ML estimates for possibly hypothetical materials (not simulated directly):

Task: estimate the ML-r²SCAN result for the (10-11) surface of Zr5Nb3O in P63/mcm.
Answer: workfunction 3.51 eV

Task: estimate the ML-r²SCAN result for the (001) surface of ZnPtGe in Pnma.
Answer: workfunction 4.43 eV

Q: What does ML-r²SCAN give for the (10-10) surface of Ca2IrO6 in P63mc?
A: The workfunction is 5.55 eV.

Q: What does ML-r²SCAN give for the (11$\bar{2}$0) surface plane of In2 Ni1 Pt1 in P$\bar{3}$m1?
A: The workfunction is 4.42 eV.

Q: What does ML-r²SCAN give for the (101) surface plane of Si1 Y4 Zn1 in P4/mcc?
A: The workfunction is 2.99 eV.

Q: What does ML-r2SCAN+D4 give for the (100) surface plane of Ag2 Te1 in P2$_{1}$2$_{1}$2$_{1}$?
A: The workfunction is 4.85 eV.

Task: estimate the ML-r²SCAN result for the (100) surface of ErSnGe in Cmcm.
Answer: workfunction 4.05 eV

Q: What does ML-r²SCAN give for the (01$\bar{1}$2) surface plane of Fe7 Mo1 in R$\bar{3}$m?
A: The workfunction is 4.17 eV.

Task: estimate the ML-r²SCAN result for the (110) surface plane of Al2 Au1 Sc1 in Cmcm.
Answer: workfunction 3.67 eV

Task: estimate the ML-r²SCAN result for the (215) surface plane of Ir5 Nb1 Ti4 in P4/mmm.
Answer: workfunction 4.14 eV

Task: estimate the ML-r²SCAN result for the (411) surface plane of B4 N3 Ni4 Y3 in I4/mmm.
Answer: workfunction 3.32 eV

Q: What does ML-r²SCAN give for the (110) surface plane of Ni1 P1 Ta1 in Pnma?
A: The workfunction is 4.38 eV.

Task: estimate the ML-r2SCAN+rVV10 result for the (111) surface plane of Cs1 H4 Hf3 N2 in P$\bar{1}$.
Answer: workfunction 2.35 eV

Q: What does ML-r²SCAN give for the (101) surface plane of B2 Ce1 Os2 in Fddd?
A: The workfunction is 3.57 eV.

Task: estimate the ML-r²SCAN result for the (111) surface plane of Te2 Zr1 in P4/mmm.
Answer: workfunction 4.91 eV

Q: What does ML-r²SCAN give for the (110) surface of ErPd2In in Fm-3m?
A: The workfunction is 3.76 eV.